- UV$_2$Sr$_2$S$_{10}$ (Pbca): ML-r2SCAN meta-GGA conduction-band density-of-states effective mass 12.8 m_0
- PuK$_2$I$_4$Br$_2$ (C2/m): ML-r²SCAN+rVV10 conduction-band density-of-states effective mass 11.2 m_0
- Rb2MoBr5At (Fmm2): ML-r²SCAN+U+rVV10 conduction-band density-of-states effective mass 1.58 m_0
- SnFeAg$_2$Te$_4$ (I$\bar{4}$2m): ML-r2SCAN meta-GGA conduction-band density-of-states effective mass 0.63 m_0
- Sr$_3$Ba$_4$H$_{14}$ (P$\bar{6}$2m): ML-r2SCAN meta-GGA conduction-band density-of-states effective mass 2.12 m_0
- MgAgYSe$_3$ (Cmcm): ML-r2SCAN meta-GGA conduction-band density-of-states effective mass 1.04 m_0
- Ba3CaAg4SbP3 (Cmcm): ML-r²SCAN+rVV10 conduction-band density-of-states effective mass 0.49 m_0
- BiCa$_2$H (P4/nmm): ML-r2SCAN meta-GGA conduction-band density-of-states effective mass 0.94 m_0
- Na9Nb2Hg3Bi3F34 (Pc): ML-r2SCAN meta-GGA conduction-band density-of-states effective mass 4.4 m_0
- C$_8$H$_{10}$Pa$_2$MnN$_4$O$_2$ (C2/c): ML-r²SCAN+rVV10 conduction-band density-of-states effective mass 14.5 m_0
- Fr2KInI6 (Fm-3m): ML-r²SCAN+rVV10 conduction-band density-of-states effective mass 0.40 m_0
- C$_{36}$H$_{20}$Ti$_{10}$O$_{10}$Pb$_2$ (P$\bar{1}$): ML-r²SCAN+rVV10 conduction-band density-of-states effective mass 7.2 m_0